C$_2$SSe$_2$Y$_6$ in C2/m, no. 12 was studied in ML-hybrid DFT (HSE06), where its predicted E$_g$^SOC equals 0.0 eV.

Within ML-DFT (r2SCAN), CuInSn4 in C2/c is found to have a density of states at the Fermi level of 0.42 per eV per atom.

Within ML-DFT (r2SCAN), Fe$_2$Ga$_9$LaMg$_2$Mn in Pmm2, no. 25 is found to have a product of electrical resistivity ρ and carrier mean free path λ of 29 ×10⁻¹⁶ Ω m².

Within ML-r2SCAN+U shifted to the HSE06 gap, Al$_3$BCa$_4$CrGeO$_{14}$ in P1, no. 1 is found to have a static refractive index n(0) of 1.7.